ML-r2SCAN+U predicts that a (110)-oriented surface of Bi₂MnO₆ [P4₂/mnm] has an ionization potential (IP) of 6.51 eV.
ML-r²SCAN gives a (311̄)-oriented surface of Pb₂HfReO₆ [C2/m] an ionization potential (IP) of 3.93 eV.
ML-r2SCAN+rVV10 predicts that the (111) surface of Na2VSe3 [Fmmm] has an ionization potential (IP) of 4.72 eV.
ML-r²SCAN predicts that a (001)-oriented surface of PbIrI₅ [P2₁] has an ionization potential (IP) of 6.15 eV.
ML-r2SCAN+rVV10 predicts that a (111)-oriented surface of SrC₂ [C2/m] has an ionization potential (IP) of 5.07 eV.
ML-r2SCAN+rVV10 gives the (011) surface of Rb2PtSe2 [Immm] an ionization potential (IP) of 2.98 eV.
ML-r²SCAN predicts that a (001)-oriented surface of HfNCl [Pmmn] has an ionization potential (IP) of 6.88 eV.
ML-r2SCAN+rVV10 gives a (100)-oriented surface of PbNd₃Sn₃TaO₁₄ [P2₁] (remark: 4f levels left out) an ionization potential (IP) of 5.71 eV.
ML-r2SCAN+rVV10 predicts that the (20-1) surface of Y3InTe3S3 [C2/c] has an ionization potential (IP) of 5.64 eV.
ML-r2SCAN+U predicts that a (100)-oriented surface of CoPtTeO₆ [P4₂nm] has an ionization potential (IP) of 7.06 eV.
ML-r2SCAN+rVV10 gives a (101̄7)-oriented surface of Ba₃H₂Si₂O₆ [R3̄m] an ionization potential (IP) of 5.04 eV.
ML-r2SCAN+rVV10 predicts that a (011̄5)-oriented surface of In₃HgSb₂I₂Cl [R3] has an ionization potential (IP) of 5.26 eV.
ML-r²SCAN gives a (100)-oriented surface of K₂MgSnSe₄ [I4̄] an ionization potential (IP) of 6.03 eV.
ML-r²SCAN gives the (102) surface of Sr3AsSb [Pnma] an ionization potential (IP) of 2.95 eV.
ML-r²SCAN gives a (001)-oriented surface of Sr₃P₃N₇ [P2/c] an ionization potential (IP) of 3.94 eV.
ML-r²SCAN gives a (101̄)-oriented surface of YScSiO₅ [C2/c] an ionization potential (IP) of 6.93 eV.
ML-r2SCAN+rVV10 gives a (001)-oriented surface of Ba₂AlGeN [P2₁/m] an ionization potential (IP) of 1.77 eV.
ML-r²SCAN gives a (001)-oriented surface of YO(OH) [C2/c] an ionization potential (IP) of 5.04 eV.
ML-r²SCAN gives a (001)-oriented surface of ordered CaHf₀.₅Ti₀.₅N₂ [P2/m] an ionization potential (IP) of 2.08 eV.
ML-r²SCAN predicts that a (103)-oriented surface of MgGaAlS₄ [I4̄] has an ionization potential (IP) of 6.43 eV.
ML-r²SCAN predicts that the (100) surface of Cs3AsS3 [P213] has an ionization potential (IP) of 3.61 eV.
ML-r²SCAN gives a (0001)-oriented surface of CsPt₂As₃ [R3̄m] an ionization potential (IP) of 2.31 eV.
ML-r²SCAN gives the (100) surface of RaPa2N4 [Fd-3m] an ionization potential (IP) of 2.84 eV.
ML-r2SCAN+rVV10 predicts that a (3̄41)-oriented surface of Sr₆Cd₂Sb₂Te₅ [P1] has an ionization potential (IP) of 4.21 eV.
ML-r2SCAN+rVV10 gives a (0001)-oriented surface of Th₃Zr₃Br₄Cl₈ [P3m1] an ionization potential (IP) of 3.91 eV.
ML-r²SCAN gives a (100)-oriented surface of ThGeSeS₃ [C2] an ionization potential (IP) of 6.33 eV.
ML-r2SCAN+rVV10 gives a (100)-oriented surface of RbBa₄LaSe₆ [I4₁/amd] an ionization potential (IP) of 4.48 eV.
ML-r²SCAN predicts that the (010) surface of NbO2Cl [Cc] has an ionization potential (IP) of 8.18 eV.
ML-r2SCAN+rVV10 predicts that a (110)-oriented surface of Ca₆ZrS₈ [Fm3̄m] has an ionization potential (IP) of 4.84 eV.
ML-r²SCAN gives a (010)-oriented surface of Pb₂ZrN₄ [C2/c] an ionization potential (IP) of 4.98 eV.
ML-r²SCAN predicts that a (0001)-oriented surface of Be₆GaBr₃F₁₂ [R3̄m] has an ionization potential (IP) of 7.51 eV.
ML-r²SCAN predicts that a (101)-oriented surface of Ca₂CuScO₄ [P4/mmm] has an ionization potential (IP) of 3.86 eV.